Surrogate-model predictions

At the ML-r2SCAN level, Co(Si) diffusing via V(Si) carrying total charge -1 in SiC (F-43m) (3C) shows a hopping barrier for long-range diffusion of 4.09 eV.